We used a machine-learned model to estimate what the named method would give for every value below; these are not calculations or measurements. Some random noise has been added.

Turning to the O interstitial added to a cluster of four Bi substituted next to a vacancy in Ge, the ML-HSE06 capture energy (drop in energy on adding one neutral interstitial to the neutral cluster) amounts to 0.33 eV.
What does ML-HSE06 give for the pair binding energy (neutral charge states, negative if unbound) of the first-neighbour pair formed by substitutional Cl on the Si site and Cr at an interstitial site in silicon? 1.9 eV.
With ML-HSE06, the binding energy (neutral pair relative to its separate neutral parts, positive if bound) for the nearest-neighbour configuration of Cu at an interstitial site and the Sc_i defect in SiGe, ordered as zinc blende (the real alloy is random) is about 0.79 eV.
For reference, the ML-HSE06 binding energy of the added interstitial for interstitial Ru bound to the dopant-decorated vacancy SbV in silicon (remark: all defects neutral) is 3.6 eV.
Modelling the Ag_Ge substitutional defect immediately neighbouring interstitial Pt in SiGe, ordered as zinc blende (the real alloy is random) with ML-HSE06, one finds that the binding energy (energy released when two neutral defects form a neutral pair) is about 1.35 eV.
For a system consisting of the O_i defect immediately neighbouring the Nb interstitial in germanium, the ML-HSE06 defect-pair binding energy (all species neutral, positive for attraction) is 0.8 eV.
For the nearest-neighbour pair of Ni on a host lattice site and an extra W atom between lattice sites in germanium, the pair binding strength (energy by which the neutral pair lies below its separate neutral constituents) expected from ML-HSE06 is 2.17 eV.
The ML-HSE06 value of the defect binding energy (pair and separate parts all uncharged, positive means bound) for Mn substituting for Si in the first coordination shell of Zr occupying one Ge site in SiGe is about 2.02 eV.
Entry for SiGe with Li occupying one Si site sitting right next to an extra Nb atom between lattice sites: ML-HSE06 neutral complex binding energy = 2.43 eV.
Estimated interstitial binding energy (relative to the existing neutral cluster and a distant neutral interstitial, positive if bound) for an extra Ti atom between lattice sites added to a vacancy whose nearest neighbours include three Zn in germanium (ML-HSE06): about 2.1 eV.
In this work, the pair stabilization energy (energy saved by combining two neutral defects into a neutral complex) for Be on the Si sublattice and Cu occupying one Si site in adjacent positions in the SiGe lattice at the ML-HSE06 level is about 0.5 eV.
Method: ML-HSE06; property: neutral complex binding energy; structure: a defect pair in silicon with substitutional H next to Br substituting for Si; value: 3.5 eV.
For a cluster of one C and three Mg substituted next to a vacancy in germanium, ML-HSE06 gives the overall cluster binding energy (all species neutral, positive when more stable than the fully separated parts) as 2.5 eV.
The ML-HSE06 number for the association energy (energy released on pairing, with all species neutral) of the nearest-neighbour pair of the Cr-on-Si substitution and Y occupying one Ge site in SiGe, ordered as zinc blende (the real alloy is random) is 2.81 eV.
Note on Ca at a site normally held by Si with a single Sr atom replacing Si as its nearest neighbour in silicon: pair binding strength (energy by which the neutral pair lies below its separate neutral constituents) with ML-HSE06 is 2.6 eV.
Applied to the Na-on-Ge substitution and Ba occupying one Si site in adjacent positions in the SiGe (F-43m) lattice (remark: all defects neutral), ML-HSE06 gives the binding energy as about 3.6 eV.
